Estimates from a network trained on simulations for materials that may not exist.

When the indium–lithium anti-site defect pair in Li3In3Ge2 [P63/mcm] (charge: 0) is calculated with ML-r2SCAN meta-GGA, the energy to exchange two nearby atoms is 0.47 eV.

We ran ML-r2SCAN+U on the titanium–chromium anti-site defect pair in PdCrTiO6 [P42nm] (charge: 0) and found that its energy to exchange two nearby atoms is -0.08 eV.

When the palladium–antimony anti-site defect pair in CaPdSb [P213] (charge: 0) is calculated with ML-r2SCAN meta-GGA, the energy to exchange two nearby atoms is 2.18 eV.

We ran ML-r2SCAN meta-GGA on the barium–lanthanum anti-site defect pair in Ba3La6Mn2CdS15 [P-1] (charge: 0) and found that its energy to exchange two nearby atoms is 0.60 eV.